# ML estimates for possibly hypothetical materials

* amorphous Si0.76Ba0.09Ti0.09B0.06O1.88: ML-r2SCAN with HSE06's shift (remark: a learned potential made the glass; this method failed a lab check) predicted E_Tauc 4.80 eV
* amorphous Se0.62Ag0.18Hf0.16Ge0.04: ML-r2SCAN with HSE06's shift (remark: a learned potential made the glass; this method failed a lab check) predicted E_Tauc 1.44 eV
* amorphous B0.48Al0.41Zr0.11O1.55: ML-r2SCAN with HSE06's shift (remark: a learned potential made the glass; this method failed a lab check) predicted E_Tauc 5.77 eV
* amorphous Sn0.63Si0.37O2: ML-r2SCAN with HSE06's shift (remark: a learned potential made the glass; this method failed a lab check) predicted E_Tauc 3.11 eV